Surrogate-model predictions for possibly hypothetical materials (not simulated directly)

ML-r2SCAN+rVV10 run on CeTlSiS4 (space group P-1, no. 2) finished: mean electron mass = 24.6 electron masses
ML-r2SCAN+rVV10 run on Rb6BiAs3 (space group P2/c) finished: mean electron mass = 0.35 electron masses
ML-r2SCAN+rVV10 run on C12H20Cl2N2SbPt (space group P-1, no. 2) finished: mean electron mass = 6.1 electron masses
ML-r2SCAN+rVV10 run on Cs4Sb2O5 (space group Cm, no. 8) finished: mean electron mass = 1.50 electron masses
ML-r2SCAN meta-GGA run on strontium thorium oxide Sr2ThO4 (space group Pbam, no. 55) finished: mean electron mass = 0.54 electron masses
ML-r2SCAN meta-GGA run on LuScCr2O6 (space group R-3, no. 148) finished: mean electron mass = 2.66 electron masses
ML-r2SCAN+U run on zinc copper oxide Zn3CuO4 (space group I-42m, no. 121) finished: mean electron mass = 1.29 electron masses
ML-r2SCAN+U run on MoNbO2Br4 (space group P1, no. 1) finished: mean electron mass = 2.45 electron masses
ML-r2SCAN+U run on cobalt copper nickel fluoride Co10CuNi3F42 (space group I-42m, no. 121) finished: mean electron mass = 7.3 electron masses
ML-r2SCAN+rVV10 run on H3OSbF6 (space group I213, no. 199) finished: mean electron mass = 0.78 electron masses
ML-r2SCAN meta-GGA run on lithium cadmium zinc fluoride Li2CdZnF6 (space group R3, no. 146) finished: mean electron mass = 0.57 electron masses
ML-r2SCAN meta-GGA run on Mg2YCr3Se8 (space group R-3m) finished: mean electron mass = 0.96 electron masses
ML-r2SCAN meta-GGA run on CuBe2GaS4 (space group I-4) finished: mean electron mass = 0.54 electron masses
ML-r2SCAN meta-GGA run on strontium bismuth gallium oxide SrBiGaO4 (space group Cmcm, no. 63) finished: mean electron mass = 0.62 electron masses
ML-r2SCAN meta-GGA run on yttrium silver bismuth oxide Y2AgBiO6 (space group R3, no. 146) finished: mean electron mass = 0.59 electron masses
ML-r2SCAN+U run on kieserite-type NiSeO4·H2O finished: mean electron mass = 0.56 electron masses